At the ML-r²SCAN+rVV10 level, Cs2VTe2S (space group C2/m) (remark: without LO-TO splitting) shows a highest zone-center phonon of 466 cm⁻¹.
At the ML-r²SCAN level, amorphous SiO2–Nb2O5–ZrO2 (62.8 mol% SiO2, 16.3 mol% Nb2O5, 20.9 mol% ZrO2) (remark: a learned potential made the glass) shows a static dielectric constant of 8.8.
According to an ML model of a dielectric-dependent hybrid + SOC, the interface of β-Al1.25In0.5Ga0.25O3 with β-Ga1.25Al0.75O3, (010) orientation, at the in-plane lattice constant of β-Al1.5In0.25Ga0.25O3 (remark: this method failed a lab check) has a hole barrier from the first layer into the second of -0.12 eV.
According to ML-r²SCAN, LiLaAs2 (space group P4/nmm) has a shear modulus of 38.2 GPa.
According to ML-r²SCAN, the (001) surface of VCo32Ir15 (space group Cm) has a surface energy of 2.58 J/m².
According to ML-r²SCAN+rVV10 with HSE06 band edges, lithium iodide (100) [Fm-3m]/alumina(11-23) [R-3c] has a valence offset (film less substrate) of 2.28 eV.
According to ML-r²SCAN, Fe3YbO6 (space group R-3) has an electronic permittivity of 5.84.
According to ML-HSE06 + SOC, the interface of Al0.9375In0.0625P with In0.375Al0.25Ga0.375P, (001) orientation, at the in-plane lattice constant of Al0.375Ga0.625P (remark: this method failed a lab check) has a hole barrier from the first layer into the second of -0.51 eV.
According to ML-r²SCAN+rVV10, amorphous La2O3–ZrO2 (58.7 mol% La2O3, 41.3 mol% ZrO2) (remark: a learned potential made the glass) has a Young's modulus of 89 GPa.
According to ML-HSE, FrNa2InAs2 (space group Cmce) has a predicted band gap of 1.04 eV.
According to ML-r²SCAN, WY deposited on amorphous alumina, interfacial oxygen 4.5 nm⁻² (remark: a learned potential made the glass; this method failed a lab check) has an effective work function of 3.23 eV.
At the ML-r²SCAN+rVV10 level, BL AgC2N2H2S2Br (remark: this method failed a lab check) shows a work of separation of 0.286 J/m².
According to ML-r²SCAN+rVV10 with HSE06 band edges, monolayer MoSSe (S side down) contacted by titanium(0001) (remark: this method failed a lab check) has an electron barrier of 0.80 eV.
According to ML-r²SCAN+rVV10, CuZn(110) on Ni2Si(210) (Co2Si structure) (remark: this method failed a lab check) has a work of separation of 3.19 J/m².
At the ML-r²SCAN level, Ba2Sb3O9(OH) (space group P212121) shows a hole mass of 9.8 m_e.
At the ML model of the study of adsorption in HSE06+D4 (starting from r²SCAN+rVV10's structures) level, the (21-31) surface of MgInAsTe (space group R3m) shows an adsorption energy of H by HSE06+D4 of 0.36 eV.
According to ML-r²SCAN with HSE06's shift, amorphous Zr13Ge4Te7Se76 (at.%) (remark: a learned potential made the glass; this method failed a lab check) has a predicted Tauc gap of 1.35 eV.
According to ML-r²SCAN, KTlO6 (space group P21/c) has a shear modulus of 9.4 GPa.
According to ML-r²SCAN, the (10-11) surface of Pa2NiCu3 (space group R-3m) has a work function of 3.29 eV.
According to ML-r²SCAN on a learned potential's paths, interstitial zinc (Zn_i) diffusion in CdZn3Se4 (space group P-43m) (ion charge: 2, path: the easiest) has a migration barrier of 0.74 eV.
At the ML-r²SCAN level, amorphous Fe59Co9B18C14 (at.%) (remark: a learned potential made the glass) shows a density of 7.24 g/cm³.
At the ML-r²SCAN level, monoclinic double perovskite Sr2HoSbO6 (remark: without LO-TO splitting) shows a highest zone-center phonon of 748 cm⁻¹.
At the ML-r²SCAN level, the (110) surface of Rb2SiAs2 (space group Ibam) shows a surface energy of 0.21 J/m².
At the ML-r²SCAN level, the (010) surface of Mo2BC (molybdenum borocarbide) (space group Cmcm) shows an adsorption energy of OH by r2SCAN of -0.44 eV.